Within ML-DFT-HSE06, Mg9As4S15 [R3m] is found to have an electronic permittivity of 5.49.

Within ML-DFT-r2SCAN, Pr3Y2V2Co3O10 [P-1] is found to have an electronic permittivity by r2SCAN of 7.92.

Within ML-DFT-HSE06, F26Sr6Zn7 [#12] is found to have an electronic permittivity of 2.18.

Within ML-r²SCANh, CsTi6(CN2)2F21 [C2] is found to have an electronic permittivity of 2.41.

double perovskite BYNO was studied in ML-DFT-r2SCAN, where its electronic permittivity by r2SCAN equals 4.42.

In4Ga3BiTe14 [P21] was studied in ML-HSEsol, where its electronic permittivity equals 10.7.

Within ML-DFT-r2SCAN, Cd2KS4Y [#164] is found to have an electronic permittivity by r2SCAN of 4.94.

Within ML-r²SCAN and r²SCAN+rVV10, calcium metavanadate [#12] is found to have an electronic permittivity of 3.83.

Within ML-DFT-r2SCAN, Sr3MgB2P2F24 [P-62m] is found to have an electronic permittivity by r2SCAN of 1.93.

Na2WO4 [R-3] was studied in ML-DFT-r2SCAN, where its electronic permittivity equals 2.47.

BLiSe2 [#115] was studied in ML-DFT-r2SCAN, where its electronic permittivity equals 6.11.

Within ML-DFT-r2SCAN, Na4OI2 [I4/mmm] is found to have an electronic permittivity of 3.16.